Please note that all values here are machine-learned estimates of the indicated method's results, not actual calculations or measurements. Some random noise has been added.

Estimated segregation energy (energy change on moving the dopant from inside the semiconductor to its most stable interface site) for a substitutional carbon atom at the interface of Ti2Ga3 (relaxed from COD 1522704) on Si(001) (remark: an idealized interface) (ML-estimated r²SCAN): about -0.69 eV.
For reference, the ML-estimated r²SCAN bulk-to-interface segregation energy for a single sodium interstitial at the junction of LaGe and Si(001) (remark: an idealized interface) is -1.0 eV.
For reference, the ML-estimated r²SCAN impurity-modified work of separation for Ca(001) deposited over an amount of aluminum equivalent to 1/3 ML on β-gallia-type Ga2O3(100) (remark: not checked against measurements) is 1.53 J/m2.
Checked the ML-estimated HSE neutral-state binding energy for an adsorbed iron atom next to sulfur occupying one Mo site in 1L MoTe2 and got 1.21 eV.
For the interstitial-to-cluster binding energy of interstitial oxygen attached to the vacancy-dopant cluster Ge2V in diamond cubic Si (Fd-3m) (remark: all defects neutral), ML-estimated HSE yields 2.7 eV.
Checked the ML-estimated r²SCAN segregation energy (energy change on moving the dopant from inside the semiconductor to its most stable interface site) for tellurium substituting for Si at the boundary between Si(111) and a film of Y (remark: an idealized interface) and got -3.84 eV.
Going by ML-estimated HSE, the neutral-interstitial binding energy for a single zinc interstitial trapped by a vacancy decorated with one Se on adjacent substitutional sites in diamond-cubic Ge should be 4.3 eV.
For a system consisting of antimony at a site normally held by Ge at the Ru (hcp)/Ge(110) interface (remark: an idealized interface), the ML-estimated r²SCAN interfacial dopant segregation energy is -1.23 eV.
Using ML-estimated HSE, we find that the binding energy (positive if they attract) (between neutral defects) for the palladium–iron complex ($\mathrm{Pd_{Si}}$–$\mathrm{Fe_{i}}$) in zincblende Si$_{0.5}$Ge$_{0.5}$ (an ordered alloy) is 1.94 eV.
We report the ML-estimated r²SCAN+rVV10 relaxed separation work (lower of the values for leaving the impurity on the film or on the substrate) for the Cr(110)/LaOBr(001) boundary decorated with 0.31 ML of silicon (remark: this method failed a lab check: a work of adhesion's change between two substrates) as 0.43 J/m2.
[ML-estimated HSE] The complex binding energy (energy released on pairing) for neutral defects for a Fe–S defect pair (Feᵢ–Sᵢ) in Ge (germanium) is 1.0 eV.
Entry for a layer of Y(0001) on a substrate of YF3(010) with boron at 4.5 atoms per nm² sandwiched between them (remark: not checked against measurements): ML-estimated r²SCAN impurity-modified work of separation = about 0.73 J/m2.
According to ML-estimated r²SCAN+rVV10, the relaxed separation work for Mo2C(101) covered first with 7.1 atoms of boron per square nanometre and then with Pb(001) (remark: this method has passed no lab check, and failed one on pairs that react) equals about 1.6 J/m2.
With ML-estimated r²SCAN, the dopant segregation energy (positive if the dopant prefers the semiconductor interior to every interface site) for TaSi2 on Ge(111) with an interstitial gold atom at the interface (remark: an idealized interface) is about -2.3 eV.
Applied to nickel replacing indium complexed with phosphorus replacing oxygen in cubic In2O3, ML-estimated HSE gives the binding energy Eb (neutral defects, positive means attraction) as 1.74 eV.
With exchange and correlation described by ML-estimated r²SCAN, the interfacial segregation energy (energy at the preferred interface site, taking the semiconductor interior as zero) for the TiPt3 (relaxed from COD 1539263)/Si(111) heterointerface hosting vanadium at an interstitial site (remark: an idealized interface) is -2.0 eV.
Turning to the vanadium interstitial where CoSi2 meets SiGe(110) (remark: an idealized interface), the ML-estimated r²SCAN segregation energy (negative when the best interface site is more stable than a site inside the semiconductor) amounts to -3.0 eV.
What does ML-estimated r²SCAN give for the best-site segregation energy (interface minus semiconductor interior) of a single ruthenium interstitial at the buried interface of Hf3Ge2-covered Si(001) (remark: an idealized interface)? -2.1 eV.
